Neural-network predictions for materials that may not exist (not simulated directly)

MgPdAg14 (space group Amm2); ML-r²SCAN; G 30.7 GPa
monoclinic ordered AlSb$_{0.1}$P$_{0.9}$ (space group No. 8); ML-r²SCAN+rVV10; bulk modulus B 87 GPa
AuNbSe2 (space group P63/mmc); ML-r²SCAN; free-carrier plasma frequency 0.66 eV
crystalline Ni$_{3}$Al on top of amorphous HfO$_{2}$; ML-r²SCAN (remark: a learned potential made the glass; this method failed a lab check); effective work function (EWF) 4.36 eV
orthorhombic Ni$_{2}$AsBrO$_{7}$ (space group No. 65), (101) face, from the bulk band edges; ML-HSE06; ionization potential 7.97 eV
tetragonal Sr$_{3}$LuFe$_{2}$Si$_{13}$Ir$_{4}$ (space group No. 123); ML-r²SCAN; E$_{f}$ -0.56 eV/atom
tetragonal YSi$_{2}$IrPd$_{7}$Pt$_{6}$ (space group No. 139); ML-r²SCAN; free-carrier plasma frequency 3.74 eV
a-S-Si-As-Se (34 at.% Si, 18 at.% As and 9 at.% Se, balance S); ML-r²SCAN+D3 (remark: a learned potential made the glass); per-atom formation energy -0.36 eV/atom